orthorhombic V₂Fe₄Ni₄SnGeB₄ [Pmm2, No. 25], (121)-oriented surface
functional: ML-r2SCAN meta-GGA
surface energy: 2.01 J/m2

orthorhombic KCaV₂O₆F [Imma, No. 74]
functional: ML-r2SCAN meta-GGA
hole mass: 4.0 m_e

MgGaAlTe4 [I-4], Li on Mg's site
functional: ML-r²SCAN with HSE06 band edges
remark: further charges may be stable
transition level above valence band (0/-1): 0.27 eV

monoclinic Al(OH)₂F·2H₂O [C2/c, No. 15]
functional: ML-r²SCAN and r²SCAN+rVV10
static permittivity: 4.81

orthorhombic Ce₂GeNbN₅ [Cmc2₁, No. 36]
functional: ML-r2SCAN meta-GGA
predicted band gap: 0.00 eV

RhAs on Si(111), with segregated Mo
functional: ML-r²SCAN with HSE06 band edges
remark: this method failed a lab check
electron barrier: 0.56 eV

monoclinic Pd₅B₂ [C2/c, No. 15], (201̄)-oriented surface
functional: ML-r2SCAN meta-GGA
work function: 4.78 eV

SrAg2Ga3 [Cmcm]
functional: ML-r2SCAN meta-GGA
energy of formation: -0.29 eV/atom

CoSn(0001) deposited on Li₂S(111)
functional: ML-r²SCAN+rVV10
remark: this method failed a lab check
work of separation: 0.60 J/m²

monoclinic Al₃O₅H [C2/c, No. 15]
functional: ML-HSE06 hybrid DFT
predicted band gap: 7.82 eV

tetragonal MgRuAg₂ [I4/mmm, No. 139], (100)-oriented surface
functional: ML-r2SCAN meta-GGA
work function: 4.15 eV

cubic Ca₄Se₃S [Pm3̄m, No. 221], sulfur antisite on the selenium site
functional: ML-HSE06 hybrid DFT
remark: further charges may be stable
transition level above valence band (0/-1): 3.49 eV

Sm(0001)/CaSc₂O₄(100) interface
functional: ML-r²SCAN+rVV10 with HSE06 band edges
remark: this method failed a lab check; 4f levels left out
electron barrier: 1.06 eV

tetragonal ZrGaBPd₅ [P4mm, No. 99]
functional: ML-r2SCAN meta-GGA
energy of formation: -0.58 eV/atom

Re in Mo at 900 K
functional: ML-r2SCAN meta-GGA
free energy of segregation to grain boundaries: -0.27 eV

amorphous silicon yttrium titanium oxide (Y/(Si+Y+Ti) = 0.11, Ti/(Si+Y+Ti) = 0.09)
functional: an ML model of a learned potential
density: 2.52 g/cm³

orthorhombic FeCoP [Pnma, No. 62]
functional: ML-r2SCAN meta-GGA
remark: without LO-TO splitting
top optical phonon: 450 cm-1

orthorhombic Ba₄SnTiO₈ [Cmmm, No. 65]
functional: ML-r²SCAN+rVV10
bulk modulus: 114 GPa

rhombohedral MgTiO₃ [R3c, No. 161], indium dopant on a magnesium site
functional: ML-r²SCAN with HSE06 band edges
remark: further charges may be stable
transition level above valence band (0/-1): 4.63 eV

chalcopyrite MgSiSb₂, silicon vacancy
functional: ML-HSE06 hybrid DFT
remark: further charges may be stable
transition level above valence band (+1/0): 0.24 eV

rhombohedral Sr₂Te₂S₆ [R3̄, No. 148]
functional: ML-HSE06 hybrid DFT
predicted band gap: 2.28 eV

hexagonal InGa₃S₄ [P6₃mc, No. 186]
functional: ML-r²SCAN+rVV10
energy of formation: -0.74 eV/atom

orthorhombic PbCu₂S₂ [Pnma, No. 62], (100)-oriented surface, from the bulk band edges
functional: ML-HSE06 hybrid DFT
ionization energy: 4.49 eV

trigonal Re₃Ag₂Sb₃I₂O₂₆ [P321, No. 150]
functional: ML-r2SCAN meta-GGA
static permittivity: 9.3